Surrogate-model predictions

compound & space group & system & theory & remark & result \\
\hline
α-GaN & - & nearest-neighbor pair of an O atom at an interstitial site and As replacing a N atom & surrogate HSE06 & shallow levels aren't counted & transition level above valence band (+3/+2) 0.1 eV \\
wurtzite ZnO & - & nearest-neighbor pair of a Be interstitial and a V_O vacancy & ML-HSE06 & - & binding energy (positive if they attract) (v_O(0) + Be_i(+2) → v_O–Be_i(+2)) 0.34 eV \\
wurtzite AlN & - & Fe on Al's site next to Mg on Al's site & estimated HSE06 & shallow levels aren't counted & energy of the 0/-1 transition above the valence band top 1.09 eV \\
α-quartz SiO2 & - & first-neighbour pair formed by a single Cu interstitial and an extra Na atom between lattice sites & ML-estimated HSE06 & - & association energy for Cu_i(+2) + Na_i(+1) → Cu_i–Na_i(+3) -1.44 eV \\
zinc-blende GaAs & F-43m & Ca_Ga-S_As pair & estimated HSE06 & - & pair binding energy at total charge 0 0.82 eV \\
HfSiO4 & I41/amd & vacancy-mediated S diffusion, zircon-type, on O's site, paired with a vacancy of O, charge +1 & ML-predicted HSE06 & - & kinetic barrier to long-range diffusion 3.62 eV \\
rutile SnO2 & P42/mnm & complex of arsenic in place of one oxygen atom and a rhenium atom occupying a tin site & ML-predicted HSE06 & - & binding energy of the +2 complex 1.71 eV \\
HfZrO4 & Pc & complex of a missing Zr atom and interstitial Li, an ordered alloy & ML-predicted HSE06 & - & binding energy when E_F lies at mid-gap 2.77 eV \\
BAs & F-43m & Hf in interstitial configuration [+3], zinc-blende & estimated HSE06 & - & migration barrier 2.5 eV \\
Al2O3 & - & diffusing Br interstitials in charge state +3, corundum & ML-estimated HSE06 & - & hopping barrier for long-range diffusion 2.67 eV \\
diamond cubic Si & - & Se replacing a Si atom paired with a Li atom at an interstitial site & ML-predicted HSE06 & shallow levels aren't counted & E(+2/+1) − E_VBM 0.18 eV \\
Si3N4 & - & Te on N moving with a neighbouring V_N in the +2 charge state, β-phase & estimated HSE06 & - & energy barrier for diffusion (excluding formation) 5.06 eV \\